crystal; method; remark; n-SBH [eV]
tetragonal titanium aluminide (101) on top of indium monoselenide (0001) [P6_3/mmc]; ML-r2SCAN+rVV10 with HSE06 band edges; this method failed a lab check; 0.49
monoclinic Ta2Se3 (10-1) on top of tetragonal HgCdTe2 (001) [zincblende (100)]; ML-r2SCAN+rVV10 with HSE06 band edges; this method failed a lab check; 0.03
Pbcn FeAl3Si2(001) on Pnma SrZnO2(001); ML-r2SCAN+rVV10 with HSE06 band edges; this method failed a lab check; 0.28
P4132 Ta3Al2C(100) on P63/mmc MoTe2(0001); ML-r2SCAN+rVV10 with HSE06 band edges; this method failed a lab check; 0.38
P63/mmc Ti(10-11) on Cmcm BaPdS2(010); ML-r2SCAN+rVV10 with HSE06 band edges; this method failed a lab check; -0.05
P-3m1 NiTe2(0001) on Cc Cu2GeSe3(010); ML-r2SCAN+rVV10 with HSE06 band edges; this method failed a lab check; 0.03
P21/m MoTe2(001) on P42/mnm TiO2(100); ML-r2SCAN+rVV10 with HSE06 band edges; this method failed a lab check; 0.49
Im-3m Fe(100) on Pnma BaSi2O5(100); ML-r2SCAN+rVV10 with HSE06 band edges; this method failed a lab check; 1.47